Si-B-O glass (cation ratio Si:B = 73:27) was studied in ML-r²SCAN+rVV10 (remark: a learned potential made the glass), where its mean cation coordination number equals 3.72.
Zr-Al-Si-O glass (cation ratio Zr:Al:Si = 68:19:13) was studied in ML-r²SCAN+rVV10 (remark: a learned potential made the glass), where its mean cation coordination number equals 5.82.
Within ML-r²SCAN+rVV10, Bi-Ti-O glass (cation ratio Bi:Ti = 52:48) (remark: a learned potential made the glass) is found to have a mean cation coordination number of 5.64.
Sc-doped Ta<sub>2</sub>O<sub>5</sub> glass (9 cation % Sc) was studied in ML-r²SCAN+rVV10 (remark: a learned potential made the glass), where its mean cation coordination number equals 5.69.
Ta/Si-doped Al<sub>2</sub>O<sub>3</sub> glass (13 cation % Ta and 9 cation % Si) was studied in ML-r²SCAN+rVV10 (remark: a learned potential made the glass), where its mean cation coordination number equals 4.71.
Within ML-r²SCAN+rVV10, La-Hf-Al-O glass (cation ratio La:Hf:Al = 64:24:12) (remark: a learned potential made the glass) is found to have a mean cation coordination number of 6.29.
amorphous Hf73Ba21Cr6 oxide was studied in ML-r²SCAN+rVV10 (remark: a learned potential made the glass), where its mean cation coordination number equals 6.39.
Within ML-r²SCAN+rVV10, Ga<sub>42</sub>O<sub>48.2</sub>N<sub>9.9</sub> glass (remark: a learned potential made the glass) is found to have a mean cation coordination number of 4.50.
La-Te-O glass (cation ratio La:Te = 71:29) was studied in ML-r²SCAN+rVV10 (remark: a learned potential made the glass), where its mean cation coordination number equals 5.94.
amorphous P oxynitride with 33% N was studied in ML-r²SCAN+rVV10 (remark: a learned potential made the glass), where its mean cation coordination number equals 4.02.
Hf<sub>18.1</sub>Sc<sub>15.2</sub>Si<sub>5.4</sub>Al<sub>2.5</sub>O<sub>29.4</sub>N<sub>29.4</sub> glass was studied in ML-r²SCAN+rVV10 (remark: a learned potential made the glass), where its mean cation coordination number equals 5.40.
amorphous Zr65Y35 oxide was studied in ML-r²SCAN+rVV10 (remark: a learned potential made the glass), where its mean cation coordination number equals 6.51.